Machine-learning estimates, not calculations

formula & functional & remark & work of separation W_sep [J m⁻²] \\
\hline
Pnma Cr3C(001) on I41md TaAs(001) & estimated r2SCAN+rVV10 & - & 5.33 \\
MgH2(110)/PbF4(001) & estimated r2SCAN+rVV10 & - & 3.66 \\
Ba3SiO5(112)/Ca2Si(011) & estimated r2SCAN+rVV10 & - & 1.6 \\
LaZn5(0001)/Rh(110) & estimated r2SCAN+rVV10 & - & 4.15 \\
Pnma IrSi(010) on F-43m CdSe(110) & estimated r2SCAN+rVV10 & this method failed a lab check: work of separation & 1.39 \\
Nb6C5(11-1)/Ti2AlC(0001) & estimated r2SCAN+rVV10 & - & 4.05 \\
Ir2Si(001)/V2AlC(10-10) & estimated r2SCAN+rVV10 & - & 2.87 \\
Fd-3m LaPt2(111) on Fd-3m YIr2(111) & estimated r2SCAN+rVV10 & - & 4.19 \\
Mo(111)/BaAl2O4(0001) & estimated r2SCAN+rVV10 & this method failed a lab check: work of separation & 1.68 \\
SrAg5(10-10)/Bi2O3(010) & estimated r2SCAN+rVV10 & this method failed a lab check: work of separation & 0.98 \\
PdTe2(0001)/bcc W(111) & estimated r2SCAN+rVV10 & - & 2.63 \\
TaN(11-20) (P-62m)/Ti8C5(01-12) & estimated r2SCAN+rVV10 & - & 2.95 \\